Predictions of a model fitted to DFT for possibly hypothetical materials (not simulated directly)

We ran ML-r²SCAN+rVV10 on Cs₂SiI₄Br₂ in #139 and found that its ab-plane hole mass is 0.73 m₀.
We ran ML-r2SCAN meta-GGA on NbCu₂Ir in #63 and found that its interband imaginary permittivity ε″ at 1 eV is 33.1.
We ran ML-r2SCAN meta-GGA on PtInMg₃ in #12 and found that its lowest plasmon energy is 12.2 eV.
When Y2Ni4GaGe3 in P4mm is calculated with ML-r2SCAN meta-GGA, the reflectance at the dip minimum is 35.7 %.
We ran ML-r2SCAN meta-GGA on Hf2NbZn2 in C2/m and found that its lowest plasmon energy is 16.8 eV.
When Ga2PdSb2O8 in P-1 is calculated with ML-r²SCAN + spin-orbit coupling, the conduction-electron spin splitting is 0.0 meV.
We ran ML-r2SCAN meta-GGA on Ba2MgN2 in Ibam and found that its predicted minimum vertical gap between the valence and conduction bands is 1.06 eV.
We ran ML-r2SCAN meta-GGA on Au₄GaSnC₂ in #156 and found that its N(E_F) is 0.252 per eV per atom.